According to ML-r2SCAN+rVV10, the CrB-type YSi(010)/Ir(111) interface (remark: this method failed a lab check) has a work of separation of 3.58 J/m².

At the ML-r2SCAN+rVV10 level, the (02-21) surface of Co3B7O13Cl [R3c] (from the bulk band edges) shows an ionization potential of 6.96 eV.

According to ML-r2SCAN+rVV10, amorphous Hf84Lu11B5 oxide (remark: a learned potential made the glass) has a formation energy of -3.69 eV/atom.

According to ML-r2SCAN+rVV10, AlSb (112̄2) [No. 194] has a work function of 4.77 eV.

According to ML-r2SCAN+rVV10, the ZrO₂(111) (baddeleyite type)/Bi(0001) interface (remark: this method failed a lab check) has a work of separation of 0.35 J/m².

According to ML-r2SCAN meta-GGA, MgPt₆Pd [No. 38] has a formation energy of -0.31 eV per atom.

According to ML-r2SCAN meta-GGA, BaF₄ [No. 166] has a shear modulus of 21.3 GPa.

According to ML-HSE06 hybrid DFT, NiNa₂Br₄ [No. 65] has a predicted band gap of 3.74 eV.